Estimates from a network trained on simulations for known or invented materials (not first-principles results):

According to ML-DFT (r2SCAN), monoclinic Si3Te5Se (No. 14) (T = 300 K) has a frequency at 50% cumulative lattice thermal conductivity of 23 1/cm. According to ML-r²SCAN+rVV10, monoclinic NiV2O2F8 (No. 12) (T = 300 K) has a frequency at 50% cumulative lattice thermal conductivity of 56 1/cm. At the ML-DFT (r2SCAN) level, monoclinic MnFeOSe (No. 11) (T = 300 K) shows a frequency at 50% cumulative lattice thermal conductivity of 42 1/cm. According to ML-DFT (r2SCAN), EuF3 (Pnma) (at 300 K) has a frequency at 50% cumulative lattice thermal conductivity of 59 1/cm. According to ML-DFT (r2SCAN), cubic LiBa4Np3O12 (No. 229) (T = 300 K) has a frequency at 50% cumulative lattice thermal conductivity of 57 1/cm. At the ML-r²SCAN+U level, monoclinic Ra3SnSe2O6F4 (No. 6) (T = 300 K) shows a frequency at 50% cumulative lattice thermal conductivity of 29 1/cm. At the ML-r²SCAN+U level, monoclinic La2CoPbO6 (No. 14) (T = 300 K) shows a frequency at 50% cumulative lattice thermal conductivity of 46 1/cm. At the ML-DFT (r2SCAN) level, Tl2B2S5 (Cmcm) (at 300 K) shows a frequency at 50% cumulative lattice thermal conductivity of 47 1/cm. According to ML-DFT (r2SCAN), Ga2Al4O9 (P-3c1) (at 300 K) has a frequency at 50% cumulative lattice thermal conductivity of 101 1/cm. According to ML-DFT (r2SCAN), CsIO4 (I41/a) (at 300 K) has a frequency at 50% cumulative lattice thermal conductivity of 29 1/cm. At the ML-r²SCAN+U level, orthorhombic Zn4Mn2O7 (No. 64) (T = 300 K) shows a frequency at 50% cumulative lattice thermal conductivity of 54 1/cm. At the ML-DFT (r2SCAN) level, cubic Tm2Tc2O7 (No. 227) (T = 300 K) shows a frequency at 50% cumulative lattice thermal conductivity of 51 1/cm.